Within ML-r2SCAN with hybrid band edges, the Sm0.9Ta0.1S1.16N0.29/1L WS2 insulator-semiconductor interface (remark: a learned potential made the glass; this method failed a lab check; 4f levels left out) is found to have an electron barrier of 1.58 eV.
the Ga0.9Sm0.1O1.09N0.27/GaN insulator-semiconductor interface was studied in ML-r2SCAN with hybrid band edges (remark: a learned potential made the glass; this method failed a lab check; 4f levels left out), where its electron barrier equals 0.34 eV.
amorphous P0.9Ta0.1O2.5 on GaN was studied in ML-r2SCAN with hybrid band edges (remark: a learned potential made the glass; this method failed a lab check), where its electron barrier equals 4.31 eV.
the Ta0.9B0.1O1.75N0.44/Si insulator-semiconductor interface was studied in ML-r2SCAN with hybrid band edges (remark: a learned potential made the glass; this method failed a lab check), where its electron barrier equals 0.38 eV.